Surrogate-model predictions

rhombohedral Ni$_{3}$C(01$\bar{1}$2)/monoclinic NbSb$_{2}$(001) junction
functional: surrogate r2SCAN+rVV10
ideal work of separation: 3.68 J m-2